Properties predicted by machine learning for real and hypothetical materials (not calculations).

With ML-r²SCAN and r²SCAN+rVV10, we obtain for LaLiSe2 [R-3m] an ε(0) of 21.2.
With ML-r²SCAN and r²SCAN+rVV10, we obtain for C$_{22}$H$_{18}$CdN$_8$O$_8$ [P-1, No. 2] an ε(0) of 4.46.
With ML-r²SCAN0, we obtain for Ag$_3$Sc(PO$_4$)$_2$ [C2/m, No. 12] an ε(0) of 12.5.
With ML-r²SCAN and r²SCAN+rVV10, we obtain for Y$_2$TeSe$_6$ [C2/m, No. 12] an ε(0) of 25.9.
Calculations on CdZnS$_2$ [Pmc2$_1$, No. 26] with ML-r2SCAN meta-GGA yield an ε(0) of 8.8.
Calculations on AcTaO4 [P21/c] with ML-r2SCAN meta-GGA yield an ε(0) of 42.1.
Calculations on Y$_2$Si$_3$Ag$_3$BiO$_{12}$ [P2$_1$/m, No. 11] with ML-r²SCAN+U, with HSE06's ε∞ yield an ε(0) of 14.4.
Calculations on Mg2Si3O8 [P4332] with ML-r²SCANh yield an ε(0) of 7.4.
Calculations on Mg$_4$MnSe$_5$ [P-1, No. 2] with ML-r²SCAN and PBEsol+U yield an ε(0) of 19.0.
With ML-r²SCANh, we obtain for LuB$_3$O$_6$ [C2, No. 5] an ε(0) of 6.51.
With ML-r²SCAN and r²SCAN+rVV10, we obtain for AgZnSeBr [Pca21] an ε(0) of 8.2.
With ML-r²SCAN, with HSE06's ε∞, we obtain for CaTi$_2$SnO$_6$ [Amm2, No. 38] an ε(0) of 20.0.
Calculations on Ti$_3$Cd$_2$Pb$_5$O$_{16}$ [P3, No. 143] with ML-r2SCAN meta-GGA yield an ε(0) of 37.8.
With ML-r²SCANh, we obtain for BeInSiN3 [Cc] an ε(0) of 10.4.
With ML-r2SCAN meta-GGA, we obtain for PdCrPaO$_6$ [P-31c, No. 163] an ε(0) of 20.9.
Calculations on MgCo$_4$O$_8$ [C2, No. 5] with ML-r²SCAN+U+rVV10 and HSE06 yield an ε(0) of 10.2.
With ML-DFT (PBEsol), we obtain for Nd$_2$Si$_2$O$_7$ (neodymium disilicate) [Pnma, No. 62] an ε(0) of 12.2.
Calculations on C$_{26}$H$_{20}$N$_2$O$_8$ [P-1, No. 2] with ML-r2SCAN meta-GGA yield an ε(0) of 4.40.
With ML-HSE06 hybrid DFT, we obtain for Ho3Si2Ag3W6O27 [C2/m] an ε(0) of 16.6.
Calculations on Zn$_2$Ti$_3$O$_8$ [C2/m, No. 12] with ML-r2SCAN meta-GGA yield an ε(0) of 60.5.
Calculations on TiGeVO6 [Pna21] with ML-r²SCAN+U and HSE06 yield an ε(0) of 40.9.
Calculations on BaRuIrO$_6$ [P312, No. 149] with ML-r2SCAN meta-GGA yield an ε(0) of 18.3.
With ML-HSEsol, we obtain for Mg$_4$Be$_3$GeTe$_6$S$_2$ [P-4m2, No. 115] an ε(0) of 10.4.
With ML-r²SCANh, we obtain for Sr$_3$Al$_2$O$_6$ (tristrontium aluminate) [R3c, No. 161] an ε(0) of 12.3.